formula & functional & remark & work of separation [J/m2] \\
\hline
W(110)–corundum-structured In$_{2}$O$_{3}$(01−12) interface & ML-r2SCAN+rVV10 & this method failed a lab check & 2.94 \\